Predictions of a model fitted to DFT for materials that may not exist (not first-principles results).

Ba₂UTiSb₃Se₆S₆ in P4/nmm | ML-r2SCAN+rVV10 | formation enthalpy: -1.17 eV atom⁻¹